Values estimated by a neural network:

interface between TaIr3 and SiGe(110) / ML-DFT-r2SCAN / interface energy 0.6 J/m²
interface between YPd3 and 4H-SiC(0001) / ML-DFT-r2SCAN / interface energy 1.3 J/m²
interface between Zr3Ir and H-terminated diamond(111) / ML-DFT-r2SCAN / interface energy 0.6 J/m²
interface between TiN and BP(110) / ML-DFT-r2SCAN / interface energy 2.4 J/m²